## Ni2AlP [Pmmn]
ML-r²SCAN results
ρ × λ (worst axis): 15.8 ×10⁻¹⁶ Ω m²

## LaHf2Fe4Cu2B6 [P-1]
ML-r²SCAN results
ρ × λ (worst axis): 47.1 ×10⁻¹⁶ Ω m²

## BaScAu2 [Pmn2_1]
ML-r²SCAN results
ρ × λ (worst axis): 33.2 ×10⁻¹⁶ Ω m²

## U5P3O [P6_3/mcm]
ML-r²SCAN results
ρ × λ (worst axis): 40.1 ×10⁻¹⁶ Ω m²